Machine-learning estimates, not calculations

Formula	Theory	Remark	Result
cubic LaMg2 (111)/tetragonal Zr2Ni (110) interface	ML-estimated r²SCAN+rVV10	-	work of interfacial separation 2.31 J/m^2
cubic Rb2PtCl6 (111)/cubic Tl2PtCl6 (111) interface	ML-estimated r²SCAN+rVV10	-	work of interfacial separation 0.35 J/m^2
SiO2 (100) (P4_12_12)/rhombohedral B (11-20) interface	ML-estimated r²SCAN+rVV10	-	work of interfacial separation 3.02 J/m^2
Re(0001) on NaCl(110) (rock salt structure)	ML-estimated r²SCAN+rVV10	this method failed a lab check: a work of adhesion's change between two substrates	work of separation (WoS) 0.54 J/m^2
I4/mmm Mn3Ga(001) on I4/mmm In(101)	ML-estimated r²SCAN+rVV10	-	work of interfacial separation 2.25 J/m^2
Fm-3m Ni(111) on F-43m AgI(111)A	ML-estimated r²SCAN+rVV10	this method failed a lab check: work of separation	work of interfacial separation 1.28 J/m^2
orthorhombic Cr3C2 (001)/monoclinic MoO2 (010) interface	ML-estimated r²SCAN+rVV10	-	work of interfacial separation 2.94 J/m^2
Fm-3m SrS(100) on R-3m LiCoO2(10-14)	ML-estimated r²SCAN+rVV10	-	work of interfacial separation 0.7 J/m^2
β′-TaRu (101)/orthorhombic TiSi (001) interface	ML-estimated r²SCAN+rVV10	-	work of interfacial separation 3.68 J/m^2
orthorhombic Cu3Ge (001)/orthorhombic TlI (001) interface	ML-estimated r²SCAN+rVV10	this method failed a lab check: work of separation	work of interfacial separation 0.78 J/m^2
Fd-3m ZnAl2O4(110) on F-43m GaP(110)	ML-estimated r²SCAN+rVV10	-	work of interfacial separation 1.21 J/m^2
I4/mcm Co2B(110) on P4/mmm FePt(101)	ML-estimated r²SCAN+rVV10	-	work of interfacial separation 3.71 J/m^2
hexagonal Tc (10-11)/orthorhombic IrSi (011) interface	ML-estimated r²SCAN+rVV10	-	work of interfacial separation 4.22 J/m^2
C2/m Hf2Te(001) on Pnma YCuS2(101)	ML-estimated r²SCAN+rVV10	this method failed a lab check: work of separation	work of interfacial separation 0.76 J/m^2
hexagonal Mg (10-11)/hexagonal La (0001) interface	ML-estimated r²SCAN+rVV10	-	work of interfacial separation 1.61 J/m^2
hexagonal Hf (0001)/rutile RuO2 (110) interface	ML-estimated r²SCAN+rVV10	-	work of interfacial separation 5.88 J/m^2
Im-3m Cs(100) on Pnma AlO2H(100)	ML-estimated r²SCAN+rVV10	this method failed a lab check: work of separation	work of interfacial separation 0.39 J/m^2
cubic MgAu (110)/cubic InSb (110) interface	ML-estimated r²SCAN+rVV10	this method failed a lab check: work of separation	work of interfacial separation 1.11 J/m^2
C15 LuIr2 (110)/orthorhombic LaRh (010) interface	ML-estimated r²SCAN+rVV10	-	work of interfacial separation 3.16 J/m^2
I-42d CuGaTe2(110) on F-43m CdSe(110)	ML-estimated r²SCAN+rVV10	-	work of interfacial separation 0.93 J/m^2
cubic YZn (110)/cubic InAs (110) interface	ML-estimated r²SCAN+rVV10	this method failed a lab check: work of separation	work of interfacial separation 1.88 J/m^2
γ-Bi2MoO6 (100)/cubic NaCl (100) interface	ML-estimated r²SCAN+rVV10	-	work of interfacial separation 0.47 J/m^2
P43212 Cu2S(102) on P-3m1 ZrSe2(0001)	ML-estimated r²SCAN+rVV10	-	work of interfacial separation 0.58 J/m^2
B2 ErMg (110)/wolframite InNbO4 (110) interface	ML-estimated r²SCAN+rVV10	this method failed a lab check: work of separation	work of interfacial separation 3.24 J/m^2
rhombohedral PdCoO2 (01-12)/perovskite LaLuO3 (100) interface	ML-estimated r²SCAN+rVV10	this method failed a lab check: work of separation	work of interfacial separation 1.4 J/m^2
tetragonal BaSrTi2O6 (110) [perovskite (100)]/TiO2 (112) (I4_1/amd) interface	ML-estimated r²SCAN+rVV10	-	work of interfacial separation 0.91 J/m^2
cubic MgAu (111)/body-centered tetragonal In (110) interface	ML-estimated r²SCAN+rVV10	-	work of interfacial separation 1.58 J/m^2
cubic LuRh2 (110)/tetragonal TiH2 (101) interface	ML-estimated r²SCAN+rVV10	-	work of interfacial separation 3.07 J/m^2
Fm-3m Co(100) on P-62m Pd2Ge(11-21)	ML-estimated r²SCAN+rVV10	-	work of interfacial separation 3.46 J/m^2
cubic Ar (110)/tetragonal Ba4Sb2O (001) interface	ML-estimated r²SCAN+rVV10	-	work of interfacial separation 0.1 J/m^2
WC-type MoP (10-11)/D0a TaNi3 (010) interface	ML-estimated r²SCAN+rVV10	-	work of interfacial separation 4.67 J/m^2
tetragonal CuInS2 (101)/tetragonal ZnCN2 (110) interface	ML-estimated r²SCAN+rVV10	-	work of interfacial separation 0.94 J/m^2